{"formula": "ZnSnSb2 (110) on a pyrochlore Er2Hf2O7 (110) substrate", "xc": "ML-r2SCAN+rVV10 with HSE06 band edges", "remark": "4f levels left out", "valence offset (film less substrate) [eV]": 3.18}
{"formula": "RuSi (100) on a Si (110) substrate", "xc": "ML-r2SCAN+rVV10 with HSE06 band edges", "valence offset (film less substrate) [eV]": 0.23}
{"formula": "SrMnO3 (111) on a Mg3Sb2 (10-11) substrate", "xc": "ML-r2SCAN+rVV10 with HSE06 band edges", "valence offset (film less substrate) [eV]": -1.96}
{"formula": "AlP (110) on an AgGaS2 (110) substrate", "xc": "ML-r2SCAN+rVV10 with HSE06 band edges", "valence offset (film less substrate) [eV]": 0.23}